Estimated by a model fitted to DFT

formula; theory; remark; result
YSb(100) on BaGeO₃(001); surrogate r²SCAN+rVV10; this method failed a lab check: work of separation; work per unit area to separate the interface into two free surfaces 1 J/m²
film of Ag(001) on tetragonal zirconia-structured HfO₂(101); surrogate r²SCAN+rVV10; this method failed a lab check: a work of adhesion's change between two substrates; reversible work per unit area to separate the interface into two free surfaces 0.8 J/m²
LaInO₃(100) on YScO₃(001); surrogate r²SCAN+rVV10; -; work per unit area to separate the interface into two free surfaces 2.7 J/m²
P2/c ZnWO4(010) on Pnma Ca2Si(100); surrogate r²SCAN+rVV10; -; work per unit area to separate the interface into two free surfaces 1.1 J/m²
I4/mcm Zr2Si(101) on Pmc21 AlInN2(010) [wurtzite (10-10)]; surrogate r²SCAN+rVV10; this method failed a lab check: work of separation; work per unit area to separate the interface into two free surfaces 3 J/m²
HfW₂(100) on Ge(100); surrogate r²SCAN+rVV10; this method failed a lab check: work of separation; work per unit area to separate the interface into two free surfaces 3.8 J/m²
P4/mmm TaRu(101) on R-3c Al2O3(01-12); surrogate r²SCAN+rVV10; this method failed a lab check: work of separation; work per unit area to separate the interface into two free surfaces 2.4 J/m²
MgPdF₆(011̄2) on HfSe₃(001); surrogate r²SCAN+rVV10; -; work per unit area to separate the interface into two free surfaces 0.3 J/m²
Li(110) on TbVO₄(110); surrogate r²SCAN+rVV10; this method failed a lab check: work of separation; work per unit area to separate the interface into two free surfaces 1.7 J/m²
film of Au(001) on KTaO₃(110); surrogate r²SCAN+rVV10; this method failed a lab check: a work of adhesion's change between two substrates; reversible work per unit area to separate the interface into two free surfaces 0.6 J/m²
film of Cd(0001) on C-ended Ti₃AlC(111); surrogate r²SCAN+rVV10; this method has passed no lab check, and failed one on pairs that react; reversible work per unit area to separate the interface into two free surfaces 1.9 J/m²
Cmcm TlI(001) on Pm-3m KTaO3(110); surrogate r²SCAN+rVV10; -; work per unit area to separate the interface into two free surfaces 0.6 J/m²
Cr(110) on CuInSe₂(101); surrogate r²SCAN+rVV10; this method failed a lab check: work of separation; work per unit area to separate the interface into two free surfaces 2.3 J/m²
Pm-3m ErMg(110) on Pm-3m TbHg(111); surrogate r²SCAN+rVV10; -; work per unit area to separate the interface into two free surfaces 2.2 J/m²
LaMg₂(100) on ZrN(100); surrogate r²SCAN+rVV10; -; work per unit area to separate the interface into two free surfaces 1.8 J/m²
Hf₃AlN(001) on BaCu₂O₂(100); surrogate r²SCAN+rVV10; this method failed a lab check: work of separation; work per unit area to separate the interface into two free surfaces 2.2 J/m²